{"formula": "Rb4TlBr5", "sg": "Immm, orthorhombic", "xc": "ML-r2SCAN+rVV10", "electron band mass [m_0]": 0.7}
{"formula": "Ca2ReO4", "sg": "I4/m, tetragonal", "case": "(1 2 1) facet", "xc": "ML-r2SCAN meta-GGA", "ionization potential [eV]": 4.3}